Approximate values from a learned model for materials that may not exist (not first-principles results)

With ML-r2SCAN, we obtain for ScTiAl4 in F-43m an elastic stiffness C11 of 223 GPa.
With ML-r2SCAN, we obtain for hexagonal HoAl₄ in No. 194 a bulk modulus of 83 GPa.
With ML-r²SCAN+U, we obtain for tetragonal CrRuTaO₆ in No. 102 (at T = 300 K) a κL along c of 14.3 W/(m·K).
With ML-r²SCAN+rVV10, we obtain for orthorhombic Sr₃TeS₂ in No. 71 an estimated minimum direct energy gap of 2.47 eV.
Calculations on orthorhombic La₄Ce₃Gd₉ in No. 65 with ML-r2SCAN yield a ρλ along the worst axis of 38.8 ×10⁻¹⁶ Ω m².
With ML-r²SCAN+rVV10 with HSE06 band edges, we obtain for N on S's site in Bi2Se2S in R3m (in the growth that favours it most) (remark: further charges may be stable) a formation energy (charge +2, Fermi level at VBM) of 2.87 eV.
With ML-r²SCAN + SOC, we obtain for K2SnTeO6 in Fm-3m a valence-band spin splitting Δv of 0.00 meV.
Calculations on hexagonal AgV₄S₈ in No. 194 with ML-r2SCAN yield an elastic stiffness C11 of 151 GPa.
Calculations on monoclinic ZrOsP₄ in No. 8 with ML-r2SCAN yield a d ln M/d ln V of 2.13.
With ML-r2SCAN, we obtain for tetragonal RbNaF₄ in No. 140 a hole mass parallel to the c-axis of 10.2 m₀.
With ML-HSE06, we obtain for the (11-1) surface plane of monoclinic aluminum tantalate in No. 13 (from the bulk band edges) an electron affinity of 3.09 eV.
With ML-r²SCAN shifted to the HSE06 gap, we obtain for rhombohedral Rb₂Sr(SeO₄)₂ in No. 166 an energy at which direct absorption first reaches 10 per micrometre of 7.21 eV.